ML estimates for possibly hypothetical materials (not simulated directly):

Within ML-r2SCAN, SiO<sub>2</sub>/HfO<sub>2</sub> (amorphous, oxide dipole layer with Nb/La = 50/50) (remark: a learned potential made the glass; this method failed a lab check; the HfO2 is largely crystalline) is found to have a ΔVt of -0.374 V.
SiO<sub>2</sub>/HfO<sub>2</sub> (amorphous, oxide dipole layer with Al/Tm = 50/50) was studied in ML-r2SCAN (remark: a learned potential made the glass; this method failed a lab check; the HfO2 is largely crystalline), where its ΔVt equals -0.090 V.
Within ML-r2SCAN, SiO<sub>2</sub>/HfO<sub>2</sub> (amorphous, oxide dipole layer with Ba/Ca = 75/25) (remark: a learned potential made the glass; this method failed a lab check; the HfO2 is largely crystalline) is found to have a ΔVt of -1.278 V.
SiO<sub>2</sub>/HfO<sub>2</sub> (amorphous, oxide dipole layer with Nb/Ta = 75/25) was studied in ML-r2SCAN (remark: a learned potential made the glass; this method failed a lab check; the HfO2 is largely crystalline), where its ΔVt equals -0.232 V.
Within ML-r2SCAN, amorphous SiO2/HfO2 with an oxide layer of 75% Zr and 25% P (remark: a learned potential made the glass; this method failed a lab check; the HfO2 is largely crystalline) is found to have a ΔVt of -0.179 V.
Within ML-r2SCAN, SiO<sub>2</sub>/HfO<sub>2</sub> (amorphous, oxide dipole layer with Sc/Al = 50/50) (remark: a learned potential made the glass; this method failed a lab check; the HfO2 is largely crystalline) is found to have a ΔVt of -0.012 V.
Within ML-r2SCAN, an amorphous SiO<sub>2</sub>/HfO<sub>2</sub> stack with a layer of polonium oxide at a cation areal density of 3.6×10¹⁴ cm⁻² (remark: a learned potential made the glass; this method failed a lab check; the HfO2 is largely crystalline) is found to have a ΔVt of -0.844 V.
Within ML-r2SCAN, SiO<sub>2</sub>/HfO<sub>2</sub> (amorphous, oxide dipole layer with La/Nb = 75/25) (remark: a learned potential made the glass; this method failed a lab check; the HfO2 is largely crystalline) is found to have a ΔVt of -0.504 V.
SiO<sub>2</sub>/HfO<sub>2</sub> (amorphous, oxide dipole layer with Ge/Sm = 50/50) was studied in ML-r2SCAN (remark: a learned potential made the glass; this method failed a lab check; the HfO2 is largely crystalline), where its ΔVt equals -0.263 V.
Within ML-r2SCAN, SiO<sub>2</sub>/HfO<sub>2</sub> (amorphous, oxide dipole layer with Al/V = 75/25) (remark: a learned potential made the glass; this method failed a lab check; the HfO2 is largely crystalline) is found to have a ΔVt of 0.123 V.
SiO<sub>2</sub>/HfO<sub>2</sub> (amorphous, oxide dipole layer with C/Na = 50/50) was studied in ML-r2SCAN (remark: a learned potential made the glass; this method failed a lab check; the HfO2 is largely crystalline), where its ΔVt equals -1.251 V.
Within ML-r2SCAN, SiO<sub>2</sub>/HfO<sub>2</sub> (amorphous, oxide dipole layer with Li/Dy = 75/25) (remark: a learned potential made the glass; this method failed a lab check; the HfO2 is largely crystalline) is found to have a ΔVt of -0.763 V.
SiO<sub>2</sub>/HfO<sub>2</sub> (amorphous, oxide dipole layer with Sm/V = 50/50) was studied in ML-r2SCAN (remark: a learned potential made the glass; this method failed a lab check; the HfO2 is largely crystalline), where its ΔVt equals -0.288 V.
Within ML-r2SCAN, SiO<sub>2</sub>/HfO<sub>2</sub> (amorphous, oxide dipole layer with La/Tm = 50/50) (remark: a learned potential made the glass; this method failed a lab check; the HfO2 is largely crystalline) is found to have a ΔVt of -0.456 V.
amorphous SiO2/HfO2 with an oxide layer of 50% Ca and 50% V was studied in ML-r2SCAN (remark: a learned potential made the glass; this method failed a lab check; the HfO2 is largely crystalline), where its ΔVt equals -0.462 V.
Within ML-r2SCAN, SiO<sub>2</sub>/HfO<sub>2</sub> (amorphous, oxide dipole layer with Tb/Te = 75/25) (remark: a learned potential made the glass; this method failed a lab check; the HfO2 is largely crystalline) is found to have a ΔVt of -0.435 V.
Within ML-r2SCAN, SiO<sub>2</sub>/HfO<sub>2</sub> (amorphous, oxide dipole layer with Ra/Mo = 50/50) (remark: a learned potential made the glass; this method failed a lab check; the HfO2 is largely crystalline) is found to have a ΔVt of -0.848 V.
Within ML-r2SCAN, SiO<sub>2</sub>/HfO<sub>2</sub> (amorphous, oxide dipole layer with Pb/Ti = 75/25) (remark: a learned potential made the glass; this method failed a lab check; the HfO2 is largely crystalline) is found to have a ΔVt of -0.736 V.
Within ML-r2SCAN, amorphous SiO2/HfO2 with an oxide layer of 50% Nb and 50% Sc, at 10.9×10¹⁴ cations/cm² (remark: a learned potential made the glass; this method failed a lab check; the HfO2 is largely crystalline) is found to have a ΔVt of -0.110 V.
Within ML-r2SCAN, SiO<sub>2</sub>/HfO<sub>2</sub> (amorphous, oxide dipole layer with Eu/Nd = 75/25) (remark: a learned potential made the glass; this method failed a lab check; the HfO2 is largely crystalline) is found to have a ΔVt of -0.445 V.
SiO<sub>2</sub>/HfO<sub>2</sub> (amorphous, oxide dipole layer with Yb/Th = 75/25) was studied in ML-r2SCAN (remark: a learned potential made the glass; this method failed a lab check; the HfO2 is largely crystalline), where its ΔVt equals -0.271 V.
Within ML-r2SCAN, amorphous SiO2/HfO2 with an oxide layer of 50% Th and 50% Ti (remark: a learned potential made the glass; this method failed a lab check; the HfO2 is largely crystalline) is found to have a ΔVt of -0.218 V.
amorphous SiO2/HfO2 with an oxide layer of 75% Ac and 25% Be was studied in ML-r2SCAN (remark: a learned potential made the glass; this method failed a lab check; the HfO2 is largely crystalline), where its ΔVt equals -0.493 V.
an amorphous SiO<sub>2</sub>/HfO<sub>2</sub> stack with a layer of gallium oxide at a cation areal density of 10.9×10¹⁴ cm⁻² was studied in ML-r2SCAN (remark: a learned potential made the glass; this method failed a lab check; the HfO2 is largely crystalline), where its ΔVt equals 0.134 V.